Estimated by a model fitted to DFT

crystal & space group & case & functional & result \\
\hline
HfSiO4 & I41/amd & F_O-Sn_Si complex & ML-predicted HSE06 & binding energy for E_F pinned at the conduction band's bottom 0.77 eV \\
zinc-blende GaAs & F-43m & B on Ga's site next to interstitial Cl & ML-predicted HSE06 & pair binding energy (B_Ga(0) + Cl_i(+1) → B_Ga–Cl_i(+1)) 0.42 eV \\
4H-SiC & P63mc & nearest-neighbor pair of a Cl interstitial and S at a Si site & ML-estimated HSE06 & stabilization energy of the pair in S_Si(0) + Cl_i(-1) → S_Si–Cl_i(-1) 1.38 eV \\
zinc-blende CdTe & - & Nb_Cd-Si_Cd complex & ML-estimated HSE06 & binding energy evaluated at the valence band's top -0.4 eV \\
zinc-blende InP & - & Sn on In's site next to interstitial N & ML-estimated HSE06 & binding energy for Sn_In(+1) + N_i(0) → Sn_In–N_i(+1) 0.17 eV \\
zinc-blende ZnTe & - & complex of one Ca atom in place of a host Zn atom and a single Mn atom replacing Zn at nearest-neighbour separation & surrogate HSE06 & binding energy at E_F = mid-gap 0.12 eV \\
h-BN & P63/mmc & complex of boron substituting for nitrogen and lanthanum in place of one boron atom & ML-predicted HSE06 & charge-neutral pair binding energy 1.84 eV \\
wurtzite AlN & - & As substituting for N immediately neighbouring the Be-on-Al substitution & ML-predicted HSE06 & binding energy in the neutral charge state 1.89 eV \\
tungstenite (WS2) & P63/mmc & substitutional Cl on the S site and the Ti_W substitutional defect on neighbouring sites & surrogate HSE06 & binding energy of the neutral pair 2.04 eV \\
monoclinic HfO2 & P21/c & C at a Hf site next to a Si atom occupying a Hf site & ML-HSE06 & binding energy (positive if they attract) (between neutral defects) 1.17 eV \\
c-In2O3 & - & single Ca atom replacing In as a nearest neighbour of C substituting for O & surrogate HSE06 & charge-conserving binding energy for C_O(+6) + Ca_In(-1) → C_O–Ca_In(+5) 3.18 eV \\
θ-Al2O3 & - & P on Al's site next to interstitial H & ML-HSE06 & binding energy for P_Al(0) + H_i(-1) → P_Al–H_i(-1) 1.03 eV \\
C & Fd-3m & nearest-neighbour pair of substitutional Sb on the C site and the Ge-on-C substitution & ML-estimated HSE06 & pair binding energy (Ge_C(0) + Sb_C(+1) + h⁺ → Ge_C–Sb_C(+2)) -2.75 eV \\
silicon & - & first-neighbour pair formed by Li at an interstitial site and the Na interstitial & ML-estimated HSE06 & Fermi-level-dependent binding energy at the valence band's top -0.33 eV \\
monoclinic ZrO2 & P21/c & Hf_Zr-In_Zr pair & ML-HSE06 & defect-pair binding energy for Hf_Zr(0) + In_Zr(0) → Hf_Zr–In_Zr(0) -0.02 eV \\
InGaZnO4 & P2/m & Re-on-Ga substitution with a single La atom replacing Ga as its nearest neighbour, an ordered alloy & estimated HSE06 & binding energy with the Fermi level at mid-gap 0.21 eV \\
HfZrO4 & Pc & La at a site normally held by Zr as a nearest neighbour of Ge on the Hf sublattice, an ordered alloy & ML-estimated HSE06 & binding energy for E_F pinned at mid-gap 0.44 eV \\
α-quartz SiO2 & - & single Li interstitial adjacent to F occupying one O site & ML-estimated HSE06 & binding energy of the neutral pair 4.28 eV \\
2H-WSe2 & P63/mmc & nearest-neighbor pair of a Li atom at an interstitial site and O substituting for Se & ML-estimated HSE06 & binding energy in the neutral charge state 0.01 eV \\
B3 AlAs & - & Cu on Al's site next to Hf on Al's site & surrogate HSE06 & binding energy with the Fermi level at the conduction band's bottom 0.63 eV \\
cuprite (Cu2O) & - & complex of aluminum in place of one copper atom and a K_i interstitial & ML-HSE06 & binding energy when E_F lies at the valence band's top -2.28 eV \\
zinc-blende ZnS & F-43m & W_Zn substitution next to a Zn vacancy & ML-HSE06 & binding energy for all-neutral constituents 3.64 eV \\
β-Ga2O3 & C2/m & nearest-neighbor pair of a hydrogen interstitial and interstitial beryllium & surrogate HSE06 & charge-conserving binding energy for Be_i(0) + H_i(+1) → Be_i–H_i(+1) 0.45 eV \\
wurtzite BeO & - & interstitial F immediately neighbouring As at a site normally held by O & ML-HSE06 & fixed-charge binding energy for As_O(-1) + F_i(-3) → As_O–F_i(-4) 0.07 eV \\
zinc-blende ZnSe & - & complex of the Li-on-Zn substitution and an extra C atom between lattice sites at nearest-neighbour separation & ML-HSE06 & energy lowering upon pairing, Li_Zn(-1) + C_i(-1) → Li_Zn–C_i(-2) -0.18 eV \\
wurtzite GaN & P63mc & Sb on Ga's site next to Sb on Ga's site & ML-predicted HSE06 & binding energy of the complex formed via Sb_Ga(+2) + Sb_Ga(+2) → Sb_Ga–Sb_Ga(+4) -1.67 eV \\
A-La2O3 & - & Mn at an interstitial site and the V_O defect on neighbouring sites & ML-HSE06 & energy gain upon v_O(+2) + Mn_i(0) → v_O–Mn_i(+2) 0.65 eV \\
rutile GeO2 & P42/mnm & As on Ge's site next to interstitial Cu & estimated HSE06 & binding energy with the Fermi level at mid-gap -0.2 eV \\
zircon-type ZrSiO4 & - & Zn_Si-V_Zr pair & ML-predicted HSE06 & binding energy (attraction positive) for Zn_Si(-1) + v_Zr(-2) → Zn_Si–v_Zr(-3) 0.44 eV \\
zinc-blende GaP & - & nearest-neighbour configuration of F on the P sublattice and one H atom in an interstitial position & ML-estimated HSE06 & complex binding energy with E_F at mid-gap 2 eV \\
litharge-type SnO & - & Li_Sn-C_i complex & ML-HSE06 & binding energy evaluated at mid-gap 1.4 eV \\
rutile SnO2 & P42/mnm & nearest-neighbor pair of a nickel interstitial and an antimony atom occupying a tin site & ML-predicted HSE06 & binding energy at E_F = mid-gap -0.84 eV \\